About these data: all values are estimated by a machine-learned model of the named method and are neither calculated nor measured. Some random noise has been added.

For the relaxed interfacial work of separation for In(101) on Nb-terminated NbB$_2$(0001) (aluminium diboride type) with an amount of H equivalent to 1/2 ML trapped beneath the film (remark: this method has passed no lab check, and failed one on pairs that react), the surrogate r²SCAN+rVV10 value is 2.3 J/m².
The surrogate r²SCAN prediction for the relaxed separation work (lower of the values for leaving the impurity on the film or on the substrate) of Zn(0001) on C-terminated WC(0001) (tungsten carbide type) with an amount of O equivalent to 0.56 ML trapped beneath the film (remark: not checked against measurements) is 1.71 J/m².
Result for an overlayer of V(110) on LaAlO$_3$(11$\bar{2}$0) (rhombohedral perovskite type) with N at an areal density of 8.7 nm^-2 at the buried interface (remark: not checked against measurements), surrogate r²SCAN level, relaxed adhesion energy (work per area to split the interface, minimized over which surface keeps the impurity): about 2.42 J/m².
In this work, the work of separation (relaxed separated slabs minus the joined interface, per unit area, with the impurity on its preferred side) for the interface between Ir(111) and ZrO$_2$(101) (tetragonal zirconia structure) containing H at an areal density of 2.2 nm^-2 (remark: not checked against measurements) at the surrogate r²SCAN level is about 0.69 J/m².
For Ag(111) bonded to Ta-terminated TaN(10$\bar{1}$1) (tungsten carbide structure) with B at 8.9 atoms per nm² in between (remark: not checked against measurements), the surrogate r²SCAN relaxed separation work (lower of the values for leaving the impurity on the film or on the substrate) is about 2.0 J/m².
The separation energy per unit area (after relaxation, impurity kept on the side that minimizes the energy) obtained with surrogate r²SCAN for the Cr(110)/Na$_2$O(111) (antifluorite type) junction incorporating 7.7 atoms/nm² of N (remark: not checked against measurements) is 0.18 J/m².
For Zn(0001) bonded to LaScO$_3$(100) (orthorhombic perovskite type) with H at an areal density of 10.9 nm^-2 in between (remark: not checked against measurements), we find the surrogate r²SCAN relaxed work of adhesion to be about 0.51 J/m².
Density functional theory with surrogate r²SCAN+rVV10 puts the relaxed adhesion energy (work per area to split the interface, minimized over which surface keeps the impurity) for a film of Sb(0001) on Si-terminated W$_5$Si$_3$(110) (W5Si3 type) with an amount of F equivalent to 1.38 ML at the interface (remark: this method has passed no lab check, and failed one on pairs that react) at 0.49 J/m².
Method: surrogate r²SCAN; property: relaxed work of adhesion; structure: Sn(100) on TaN(110) (rock salt structure) with 4.9 Cl atoms per square nanometre where the two meet (remark: not checked against measurements); value: 0.0 J/m².
The value we adopt for the surrogate r²SCAN+rVV10 relaxed interfacial work of separation of the interface between Ga(010) and WSi$_2$(101) (molybdenum disilicide type) containing 1.4e15 Ti atoms per square centimetre (remark: this method has passed no lab check, and failed one on pairs that react) is 4.0 J/m².
According to surrogate r²SCAN, the work of adhesion (energy per area to part the interface into relaxed surfaces, leaving the impurity where the energy is lower) for an interface holding Cr at a dose of 1.0e15 cm^-2 between Sr(001) and Ti-terminated Ti$_5$Si$_3$(0001) (Mn5Si3 type) (remark: not checked against measurements) equals about 1.7 J/m².
The surrogate r²SCAN number for the work of separation (relaxed separated slabs minus the joined interface, per unit area, with the impurity on its preferred side) of an interface holding 1.0e15 atoms/cm² of Cl between Y(0001) and Ta$_2$C(01$\bar{1}$1) (anti-CdI2 type) (remark: not checked against measurements) is 0.48 J/m².
Surrogate r²SCAN | RuAl(110)/LaScO$_3$(001) (orthorhombic perovskite type) with 9.7 F atoms per square nanometre between film and substrate (remark: not checked against measurements) | relaxed separation work | about 1.12 J/m²
Property: interfacial work of separation; system: the interface between Os(0001) and TaN(10$\bar{1}$1) (ε-TaN structure) containing N at a coverage of 0.65 ML (remark: this method has passed no lab check, and failed one on pairs that react); surrogate r²SCAN+rVV10 value: 2.1 J/m².
In surrogate r²SCAN, the work of separation (relaxed, with the impurity staying on whichever surface gives the lower energy) associated with Pd(001) deposited over 6.6 atoms/nm² of Cr on Y$_2$SiO$_5$($\bar{1}$11) (X2 oxyorthosilicate type) (remark: not checked against measurements) is 1.5 J/m².
Our surrogate r²SCAN estimate of the relaxed adhesion energy (work per area to split the interface, minimized over which surface keeps the impurity) for the Ag(111)-on-Ti-terminated Ti$_2$SC(0001) (211 MAX type) interface carrying 0.56 ML of Mg (remark: not checked against measurements) is 2.2 J/m².
The surrogate r²SCAN value of the film-substrate work of separation (including relaxation, with the impurity remaining on the surface where it is more stable) for YF$_3$(111) (β-YF3 type) coated with Au(001), with 0.80 ML of C at the boundary (remark: not checked against measurements) is 0.0 J/m².
At the surrogate r²SCAN level, the impurity-modified work of separation for NiAl(110) in contact with HfN(001) (rock salt type) across an interface containing 9.8e14 Cr atoms per square centimetre (remark: not checked against measurements) is 2.68 J/m².
